Estimates for ideal, clean interfaces

| Compound | Method | Remark | Work of separation [J/m^2] |
|---|---|---|---|
| trigonal Ag2BaS2(10-11) covered by trigonal calcium magnesium nitride (10-11) | surrogate r2SCAN+rVV10 | - | 0.71 |
| tetragonal BaAu2O4(100) covered by orthorhombic zinc silicon nitride (100) | surrogate r2SCAN+rVV10 | - | 2.09 |
| orthorhombic AlGaN2(110) [wurtzite (10-10)] covered by trigonal lanthanum oxysulfide (01-11) | surrogate r2SCAN+rVV10 | - | 1.33 |
| orthorhombic antimony trisulfide (100) covered by orthorhombic SrNbO3(010) | surrogate r2SCAN+rVV10 | this method failed a lab check: work of separation | 1.1 |
| F-43m CdTe(110) on Cmc21 ZrGeTe4(010) | surrogate r2SCAN+rVV10 | - | 0.17 |
| cubic Ni3Ge(111) covered by monoclinic Pd5B2(201) | surrogate r2SCAN+rVV10 | - | 3.48 |
| hexagonal niobium diselenide (0001) covered by rhombohedral molybdenum diboride (10-11) | surrogate r2SCAN+rVV10 | - | 2.04 |
| Fm-3m Cu(111) on Pm-3m Cu3Au(110) | surrogate r2SCAN+rVV10 | - | 3.05 |
| titanium dioxide (112) (I41/amd) covered by tetragonal InGaP2(112) [zincblende (110)] | surrogate r2SCAN+rVV10 | - | 0.36 |
| orthorhombic strontium hydride (100) covered by cubic rubidium hexachloroplatinate (111) | surrogate r2SCAN+rVV10 | - | 0.42 |
| cubic rhodium(100) covered by cubic triiron aluminide (100) | surrogate r2SCAN+rVV10 | - | 4.94 |
| hexagonal copper scandium oxide (10-10) covered by orthorhombic Hf3AlN(001) | surrogate r2SCAN+rVV10 | this method failed a lab check: work of separation | 2.31 |